rhombohedral AlSb (R-3m, #166) | ML-r2SCAN+rVV10 | mean electron mass 0.3 electron masses
orthorhombic Rb2Ag2SiTe4 (Fmm2, #42) | ML-r2SCAN+rVV10 | mean electron mass 0.4 electron masses
tetragonal AlIn2P4N9 (I-42d, #122) | ML-DFT (r2SCAN) | mean electron mass 1.1 electron masses
monoclinic Ba2Te3 (Cm, #8) | ML-r2SCAN+rVV10 | mean electron mass 0.4 electron masses
triclinic Y3GeH7I6 (P-1, #2) | ML-r2SCAN+rVV10 | mean electron mass 1.5 electron masses
Sr3Al8Bi6Mo6O33 (C2) | ML-DFT (r2SCAN) | mean electron mass 1.0 electron masses
orthorhombic BaMg3Te4 (Amm2, #38) | ML-r2SCAN+rVV10 | mean electron mass 0.4 electron masses
monoclinic ordered K1.25Na3.75AsO4 (P2_1, #4) | ML-DFT (r2SCAN) | mean electron mass 1.8 electron masses
triclinic ordered Ba1.5Sr0.5Zr5Bi4O18 (P-1, #2) | ML-DFT (r2SCAN) | mean electron mass 0.8 electron masses
monoclinic PbGa2Br8 (C2/m, #12) | ML-r2SCAN+rVV10 | mean electron mass 0.9 electron masses
hexagonal Li2HfWO6 (P6_3mc, #186) | ML-DFT (r2SCAN) | mean electron mass 1.7 electron masses
triclinic WTe7O24 (P-1, #2) | ML-DFT (r2SCAN) | mean electron mass 0.5 electron masses
tetragonal LaMn3ZnGeO9 (P4_122, #91) | ML-r2SCAN+U | mean electron mass 2.2 electron masses
Cs2W2O7 (Cmce) | ML-DFT (r2SCAN) | mean electron mass 4 electron masses
triclinic C10H24AlNO (P-1, #2) | ML-r2SCAN+rVV10 | mean electron mass 1.6 electron masses
triclinic C8H24AsInSi2 (P-1, #2) | ML-r2SCAN+rVV10 | mean electron mass 0.8 electron masses